Surrogate-model predictions

Compound & Functional & Remark & Work of separation [J/m²] \\
\hline
R-3m PdCoO2(0001) on R-3m Ca2PI(0001) & ML-r²SCAN+rVV10 & this method failed a lab check: work of separation & 0.91 \\
Hf(0001) on top of HfO2(001) (tetragonal zirconia structure) & ML-r²SCAN+rVV10 & this method failed a lab check: a work of adhesion's change between two substrates & 2.42 \\
Pb(001) on top of Hf-terminated HfB2(0001) (aluminium diboride structure) & ML-r²SCAN+rVV10 & this method has passed no lab check, and failed one on pairs that react & 2.49 \\
Fd-3m LaRh2(110) on R-3c LaAlO3(11-20) & ML-r²SCAN+rVV10 & this method failed a lab check: work of separation & 1.77 \\
NiSi2(110) on top of TaRuSb(110) & ML-r²SCAN+rVV10 & this method failed a lab check: work of separation & 2.68 \\
Imm2 Cu2SnTe3(010) on P63/mmc BaAgSb(10-10) & ML-r²SCAN+rVV10 & this method failed a lab check: work of separation & 0.87 \\
Sn(100) on top of Ta-terminated TaN(10−11) (tungsten carbide structure) & ML-r²SCAN+rVV10 & this method has passed no lab check, and failed one on pairs that react & 2.99 \\
La2Sn2O7(100) on top of Sr4As2O(001) & ML-r²SCAN+rVV10 & - & 2.36 \\
P42/mnm RuO2(110) on P63/mmc Ti2AlC(0001) & ML-r²SCAN+rVV10 & - & 5.6 \\
Ir(110) on top of TbMg(100) & ML-r²SCAN+rVV10 & - & 5.02 \\
Pm-3m ZrRh3(111) on P3221 SiO2(10-10) & ML-r²SCAN+rVV10 & this method failed a lab check: work of separation & 3.2 \\
Be(10-11) on top of YPt3(110) & ML-r²SCAN+rVV10 & - & 4.63 \\